# Machine-learning estimates for known or invented materials (not first-principles results)

At the ML-HSE06 level, monoclinic BaNpRb2S4 (space group P2/m, no. 10) shows a predicted Eg of 2.3 eV.

At the ML-HSE06 level, tetragonal AuBr2ClCs (space group I4/mmm, no. 139) shows a predicted Eg of 0.8 eV.

At the ML-HSE06 level, orthorhombic In2P4Sr3 (space group Pnna, no. 52) shows a predicted Eg of 1.6 eV.

At the ML-HSE06 level, rhombohedral Al9Cr2O24Sc3 (space group R-3, no. 148) shows a predicted Eg of 1.7 eV.

According to ML-DD-r2SCANH with spin-orbit coupling, tetragonal As4B2BeSi (space group I-42m, no. 121) has a predicted Eg of 1.3 eV.

According to ML-HSE06, hexagonal AlHO2 (space group P63mc, no. 186) has a predicted Eg of 7.8 eV.

According to ML-HSE06, cubic CeO4Sn (space group Fd-3m, no. 227) has a predicted Eg of 3.4 eV.

According to ML-HSE06, tetragonal GeO16P4Ti2 (space group I41/a, no. 88) has a predicted Eg of 4.6 eV.

According to ML-HSE06, triclinic CdCl12InPaRbTl2 (space group P-1, no. 2) has a predicted Eg of 2.8 eV.

According to ML-HSE06, monoclinic Ca2Cl11CsGdK3 (space group P2, no. 3) has a predicted Eg of 6.2 eV.

At the ML-HSE06 level, Ag2Ga3 (space group Fdd2) shows a predicted Eg of 0.0 eV.

At the ML-HSE06 level, orthorhombic Co4Si4TaV3 (space group P212121, no. 19) shows a predicted Eg of 0.8 eV.

At the ML-HSE06 level, rhombohedral Cl7MnNa2TlZn (space group R-3m, no. 166) shows a predicted Eg of 4.6 eV.

According to ML-HSE06, triclinic CuMo3Re3Te8 (space group P1, no. 1) has a predicted Eg of 0.7 eV.

According to ML-HSE06, spinel Al2MgSe4 has a predicted Eg of 2.8 eV.

According to ML-HSE06, monoclinic Br2Ca3Ge (space group C2/m, no. 12) has a predicted Eg of 1.0 eV.

At the ML-HSE06 level, Eu2OsH6 (space group Fm-3m) shows a predicted Eg of 2.0 eV.

At the ML-HSE06 level, Th5N4H8 (space group P-1) shows a predicted Eg of 2.3 eV.

According to ML-HSE06, Y10Al2B3O15F15 (space group P-1) has a predicted Eg of 7.1 eV.

According to ML-HSE06, V3SiGe7O23 (space group P21) has a predicted Eg of 2.7 eV.

At the ML-GW (G0W0@r2SCAN) level, ZnHg2Pb3Br2F10 (space group C2/c) shows a predicted Eg of 4.6 eV.

At the ML-HSEsol level, SiSeI2 (space group C2/c) shows a predicted Eg of 3.1 eV.

According to ML-HSE06, orthorhombic Cu2LaO7Ra2Tl (space group Pmm2, no. 25) has a predicted Eg of 2.0 eV.

At the ML-HSE06 level, PbZrO3 (space group P21/c) shows a predicted Eg of 3.8 eV.